Learned estimates of DFT results for possibly hypothetical materials (not simulated directly)

Formula & Theory & Remark & Electron barrier height [eV] \\
\hline
GaP(110) contacted by PdCoO2(0001) & ML-r2SCAN+rVV10 with HSE06 band edges & this method failed a lab check & 1.33 \\
KLaO2(10-14) contacted by Ir2Si(010) & ML-r2SCAN+rVV10 with HSE06 band edges & this method failed a lab check & 2.37 \\
TcP3(100) contacted by Mg(10-10) & ML-r2SCAN+rVV10 with HSE06 band edges & this method failed a lab check & 0.29 \\
Ag2O(100) contacted by In(110) & ML-r2SCAN+rVV10 with HSE06 band edges & this method failed a lab check & -0.05 \\
Pm-3n Cr3Si(110) on I4/mmm Ba2PbO4(001) & ML-r2SCAN+rVV10 with HSE06 band edges & this method failed a lab check & -0.23 \\
Cu2MgSiS4(110) contacted by Pd2Si(0001) & ML-r2SCAN+rVV10 with HSE06 band edges & this method failed a lab check & 1.87 \\
InAs(110) contacted by YPd3(110) & ML-r2SCAN+rVV10 with HSE06 band edges & this method failed a lab check & -0.22 \\
hexagonal CuAlO2(10-10) contacted by Re(0001) & ML-r2SCAN+rVV10 with HSE06 band edges & this method failed a lab check & 1.61 \\
Rb2S3(010) contacted by HfSiS(001) & ML-r2SCAN+rVV10 with HSE06 band edges & this method failed a lab check & 1.61 \\
Pnma Ni2Si(100) on I4/mmm Na2HgO2(001) & ML-r2SCAN+rVV10 with HSE06 band edges & this method failed a lab check & 0.99 \\
Imm2 Cu2GeTe3(010) on I-42d CuBSe2(110) & ML-r2SCAN+rVV10 with HSE06 band edges & this method failed a lab check & 1.47 \\
RbErO2(10-14) contacted by Cu3Ge(100) & ML-r2SCAN+rVV10 with HSE06 band edges & this method failed a lab check; 4f levels left out & 2.43 \\
CaHI(001) contacted by RuAl(110) & ML-r2SCAN+rVV10 with HSE06 band edges & this method failed a lab check & 1.13 \\
P63/mmc Hf3Al3C5(0001) on Fm-3m K2Te(111) & ML-r2SCAN+rVV10 with HSE06 band edges & this method failed a lab check & 0.20 \\
BaZrO3(100) contacted by β-W(100) & ML-r2SCAN+rVV10 with HSE06 band edges & this method failed a lab check & 1.14 \\
SrTiO3(100) contacted by Pm(0001) & ML-r2SCAN+rVV10 with HSE06 band edges & this method failed a lab check; 4f levels left out & 0.09 \\
Ba2ZrO4(001) contacted by TaN(10-10) [P-6m2] & ML-r2SCAN+rVV10 with HSE06 band edges & this method failed a lab check & 2.44 \\
Ga2AsP(100) [zincblende (110)] contacted by TaN(10-10) [P-6m2] & ML-r2SCAN+rVV10 with HSE06 band edges & this method failed a lab check & 0.92 \\
Pm-3m SrMg(100) on P-43m Cu3TaS4(100) & ML-r2SCAN+rVV10 with HSE06 band edges & this method failed a lab check & 0.66 \\
P-3m1 TiSe2(0001) on I-42d CuPN2(101) & ML-r2SCAN+rVV10 with HSE06 band edges & this method failed a lab check & 2.19 \\
Na2S(110) contacted by HfTe5(010), fit 3 & ML-r2SCAN+rVV10 with HSE06 band edges & this method failed a lab check & 2.20 \\
NdN(100) contacted by Li(100) & ML-r2SCAN+rVV10 with HSE06 band edges & this method failed a lab check; 4f levels left out & -0.46 \\
SnSe(010) [Cmcm] contacted by Cs(100) & ML-r2SCAN+rVV10 with HSE06 band edges & this method failed a lab check & -0.30 \\
CuInSe2(110) contacted by IrSi(010) & ML-r2SCAN+rVV10 with HSE06 band edges & this method failed a lab check & -0.08 \\
SiB3(010) contacted by Au(110) & ML-r2SCAN+rVV10 with HSE06 band edges & this method failed a lab check & 0.98 \\
Fm-3m TiC(100) on Pmc21 AlGaN2(010) [wurtzite (10-10)], fit 2 & ML-r2SCAN+rVV10 with HSE06 band edges & this method failed a lab check & 2.13 \\
FeP2(001) contacted by YAg(111) & ML-r2SCAN+rVV10 with HSE06 band edges & this method failed a lab check & 0.84 \\
P-3m1 Ag2F(01-11) on Pnma MoO3(100) & ML-r2SCAN+rVV10 with HSE06 band edges & this method failed a lab check & 0.25 \\
PbS(100) contacted by YGe3(010) & ML-r2SCAN+rVV10 with HSE06 band edges & this method failed a lab check & -0.32 \\
trigonal Si3N4(10-10) contacted by CoB(001) & ML-r2SCAN+rVV10 with HSE06 band edges & this method failed a lab check & 4.17 \\
Fd-3m LaRh2(110) on P42/nmc HfO2(101) & ML-r2SCAN+rVV10 with HSE06 band edges & this method failed a lab check & 2.28 \\
Er2O2Se(01-11) contacted by ScB2(11-20) & ML-r2SCAN+rVV10 with HSE06 band edges & this method failed a lab check; 4f levels left out & 0.88 \\